Output of a DFT surrogate for known or invented materials

formula; symmetry; system; functional; surface formation energy [J/m^2]
GaAsSe; Pbam, no. 55; (010)-oriented surface; ML-r2SCAN+rVV10; 0.2
Li5AgS3; C2/c, no. 15; (100)-oriented surface; ML-r2SCAN+rVV10; 0.6
K2RuO4; Pnma; (101) surface; ML-r2SCAN; 0.3
LuScS3; Pnma, no. 62; (011)-oriented surface; ML-r2SCAN; 0.8